Surrogate-model predictions

We ran ML-predicted HSE06 on Fe on Al's site next to P on Al's site in wurtzite AlN (P63mc) and found that its pair binding energy (isolated defects minus complex) for (Fe_Al–P_Al)[3−] from Fe_Al[−] + P_Al[2−] is -0.13 eV. We ran ML-predicted HSE06 on interstitial Au diffusion in cubic aluminum arsenide (AlAs) (F-43m) (zinc-blende, q = +1) and found that its migration barrier is 0.41 eV. We ran ML-predicted r2SCAN on Y migration by the interstitial mechanism in InP (F-43m) (zinc-blende, charge +3) and found that its migration barrier is 1.78 eV. We ran estimated HSE06 on interstitial As diffusion in rhombohedral lithium tantalate (LiTaO3) (R3c) (rhombohedral, q = -1) and found that its migration barrier is 0.72 eV. We ran surrogate HSE06 on La on Ga's site next to N on As's site in zinc-blende GaAs (F-43m) and found that its pair binding energy (isolated defects minus complex) for (La_Ga–N_As)[0] from La_Ga[0] + N_As[0] is 0.75 eV. We ran ML-HSE06 on Nb_Si-Li_i in 4H-silicon carbide and found that its pair binding energy (isolated defects minus complex) for neutral pair from neutral constituents is 1.79 eV. When Nb_Hf-Ta_Hf in monoclinic hafnium oxide is calculated with ML-predicted HSE06, the pair binding energy (isolated defects minus complex) for (Nb_Hf–Ta_Hf)[2−] from Nb_Hf[−] + Ta_Hf[−] is -0.07 eV. When Ta_Ce-K_i in ceria (CeO2) is calculated with ML-HSE06, the pair binding energy (isolated defects minus complex) for (Ta_Ce–K_i)[3+] from Ta_Ce[2+] + K_i[+] is 0.19 eV.